Learned estimates of DFT results for materials that may not exist

ML-r2SCAN with hybrid band edges run on a-Hf₀.₆Nb₀.₄O₂.₂/WSe₂ monolayer interface (remark: a learned potential made the glass; this method failed a lab check) finished: electron barrier = 0.30 eV
ML-r2SCAN with hybrid band edges run on a-Y₀.₅Ta₀.₅O₁.₄₅N₀.₃₆/GaN interface (remark: a learned potential made the glass; this method failed a lab check) finished: electron barrier = 1.11 eV